Estimates, from a fitted model

Columns: ML-estimated bulk modulus [gigapascals]; ML-estimated enthalpy of formation [eV/atom]
LuO2 185, -3.35
Ca0.35La0.65FeO2.833 156, -2.74
Os2O 320, -0.18
R-3m Sr2NiSO6 103, -2.39
Zr0.8Sc0.2O1.9259 181, -3.79
S2Cu3F2 60, -0.87
Fd-3m Sn3S4 32.8, -0.49
PrMnIn5 63, -0.32
P63/mmc Ti3Si0.53Ge0.47C2 172, -0.90
Nb5S4 142, -0.99
Ni2W3N 372, -0.18
LaMn0.6Fe0.4O3 141, -2.92
NaAs 26.3, -0.40
Cr4InHO8 205, -2.16
FeBrO 32.6, -1.25
La2Rh5F21 55, -2.52
Fm-3m MgCrNi 104, -0.05
CePt3 171, -0.94
Ba3Co5O8 91, -1.92
P-3m1 Au0.3Pd0.7S2 44.2, -0.19
BaTiI6 13.8, -1.27
Ge0.16Sn0.84Te 36.0, -0.30
MgZrO3 161, -3.52
AlGe0.92Si0.08 72, -0.07